Estimates, from a fitted model

Table. ML-estimated enthalpy of formation [eV/at.].
TaN₀.₈₉₆₄As₀.₀₉₉₆, -1.1
MnCIO, -0.9
Mo₁.₈₅Pt₀.₁₅, -0.01
AuI3, -0.06
Co₈Ru, 0.01
MoBr₄, -0.68
PdC, 0.23
CeIn₂, -0.57
Sr₄Cr₆Ge₁₁, -0.34
Te₁₂Co, -0.02
ZrN₀.₅₃₂S₀.₀₂₈, -1.5
Ta₂S₅, -1.0
Fm3̄m F₂MnGe, -2.1
FeGe₃, -0.04
Cs₂ReI₆, -0.9
Gd3Hf3N7, -1.9
LaSi₃, -0.51
Fm-3m FI, -0.8
Cs₃TaF₈, -3.4
CsHf₃FeMo₂O₁₄, -2.7
TmZn₁₃, -0.20
Cu₂SeO₃, -0.76
P21/c KBiCl4, -1.5
Co₃As, -0.14